Hf$_5$Mn$_5$In$_5$Re$_2$Mo$_3$ (Fm-3m, cubic) by ML-DFT-r2SCAN => interband contribution to ε$_2$ at 5 eV 10.2
GaBr$_3$ (P2$_1$/c, monoclinic) by ML-r2SCAN+rVV10 => splitting of the top two valence bands 0.002 eV